Machine-learning estimates, not calculations

{"formula": "zinc oxide", "case": "defect pair of a Sc-for-Zn substitution and Ni at an interstitial site", "xc": "surrogate HSE06", "pair binding energy for neutral defects (energy cost of separating the pair) [eV]": 0.07}
{"formula": "indium phosphide", "case": "defect pair of a Be-for-In substitution and a Ga-for-P substitution", "xc": "ML-HSE06", "pair binding energy for Be(In)′ + Ga(P)•••• ⇌ (Be(In)-Ga(P))••• (energy cost of separating the pair) [eV]": 1.99}
{"formula": "alpha-quartz silica", "case": "defect pair of a P-for-Si substitution and Fe at an interstitial site", "xc": "surrogate HSE06", "pair binding energy for neutral defects (energy cost of separating the pair) [eV]": 1.28}
{"formula": "h-BN", "sg": "P63/mmc", "case": "Be on B's site next to Ge on B's site", "xc": "surrogate HSE06", "pair binding energy for Be(B)× + Ge(B)• ⇌ (Be(B)-Ge(B))• (energy cost of separating the pair) [eV]": 0.5}
{"formula": "InGaZnO4", "sg": "P2/m", "case": "Be on In's site next to interstitial Zn, an ordered alloy", "xc": "ML-HSE06", "pair binding energy for Be(In)× + Znᵢ•• ⇌ (Be(In)-Znᵢ)•• (energy cost of separating the pair) [eV]": 2.06}
{"formula": "sapphire (alumina)", "case": "defect pair of an Al monovacancy and an O interstitial", "xc": "ML-HSE06", "pair binding energy for V(Al)′ + Oᵢ× ⇌ (V(Al)-Oᵢ)′ (energy cost of separating the pair) [eV]": 2.64}
{"formula": "ferroelectric orthorhombic hafnium oxide", "case": "defect pair of a F-for-O substitution and Ni at an interstitial site", "xc": "ML-predicted HSE06", "pair binding energy for F(O)• + Niᵢ′′ ⇌ (F(O)-Niᵢ)′ (energy cost of separating the pair) [eV]": 0.88}
{"formula": "zinc-blende SiGe", "sg": "F-43m", "case": "Be on Ge's site next to Y on Ge's site, an ordered alloy", "xc": "ML-predicted HSE06", "pair binding energy for Be(Ge)′′ + Y(Ge)× ⇌ (Be(Ge)-Y(Ge))′′ (energy cost of separating the pair) [eV]": 0.42}
{"formula": "2H-tungsten diselenide", "sg": "P6₃/mmc", "case": "defect pair of a Mg-for-W substitution and Li at an interstitial site", "xc": "ML-predicted HSE06", "pair binding energy for Mg(W)′ + Liᵢ• ⇌ (Mg(W)-Liᵢ)× (energy cost of separating the pair) [eV]": 0.63}
{"formula": "4H-SiC", "sg": "P63mc", "case": "vanadium (V, which isn't a vacancy) on Si's site next to interstitial Cl", "xc": "surrogate HSE06", "pair binding energy for vanadium(Si)′ + Clᵢ• ⇌ (vanadium(Si)-Clᵢ)× (energy cost of separating the pair) [eV]": 1.6}
{"formula": "hexagonal lanthanum oxide", "case": "defect pair of Cr at an interstitial site and H at an interstitial site", "xc": "ML-predicted HSE06", "pair binding energy for Crᵢ• + Hᵢ• ⇌ (Crᵢ-Hᵢ)•• (energy cost of separating the pair) [eV]": 0.07}
{"formula": "rutile (titanium dioxide)", "case": "defect pair of a La-for-Ti substitution and a N-for-O substitution", "xc": "ML-estimated HSE06", "pair binding energy for La(Ti)′ + N(O)•••• ⇌ (La(Ti)-N(O))••• (energy cost of separating the pair) [eV]": 0.39}
{"formula": "β-Ga2O3", "sg": "C2/m", "case": "Mg on Ga's site next to Ni on Ga's site", "xc": "ML-predicted HSE06", "pair binding energy for Mg(Ga)′ + Ni(Ga)′ ⇌ (Mg(Ga)-Ni(Ga))′′ (energy cost of separating the pair) [eV]": -0.38}
{"formula": "gallium nitride", "case": "defect pair of antisite N on the Ga sublattice and a Ga monovacancy", "xc": "estimated HSE06", "pair binding energy for N(Ga)× + V(Ga)′′′ ⇌ (N(Ga)-V(Ga))′′′ (energy cost of separating the pair) [eV]": 0.96}
{"formula": "ordered Hf₀.₅Zr₀.₅O₂", "sg": "Pc", "case": "defect pair of an O monovacancy and Cr at an interstitial site, modeled as an ordered alloy", "xc": "estimated HSE06", "pair binding energy for V(O)× + Crᵢ× ⇌ (V(O)-Crᵢ)× (energy cost of separating the pair) [eV]": 1.2}
{"formula": "MgO", "sg": "Fm-3m", "case": "P on O's site next to a vacancy of O", "xc": "ML-predicted HSE06", "pair binding energy for neutral defects (energy cost of separating the pair) [eV]": 1.93}